Approximate values from a learned model (not first-principles results):

Within ML-r²SCAN, Ag7Al8LiTeS15 in C2/m is found to have a low-frequency dielectric constant of 9.5.
Al3CoFe in R3m was studied in ML-r²SCAN, where its modulus of elasticity in shear equals 93 GPa.